| crystal | symmetry | system | method | result |
|---|---|---|---|---|
| CaPtS3 | Pnma | temperature: 300 | ML-r2SCAN+rVV10 | directionally averaged lattice thermal conductivity κl at 300 K for a monoisotopic composition (Peierls–Boltzmann equation, r2SCAN) 7 W m-1 K-1 |
| H2Si2O3 | C2, #5 | T = 300 K | ML-r2SCAN | monoisotopic lattice thermal conductivity 4 W m-1 K-1 |
| Fr4Hf7Th14TeO47 | I4_1/a, #88 | T = 300 K | ML-r2SCAN+rVV10 | monoisotopic lattice thermal conductivity 3.0 W m-1 K-1 |
| Be2ZnSe3 | Fdd2, #43 | temperature: 300 | ML-r2SCAN | directionally averaged lattice thermal conductivity κl at 300 K for a monoisotopic composition (Peierls–Boltzmann equation, r2SCAN) 20 W m-1 K-1 |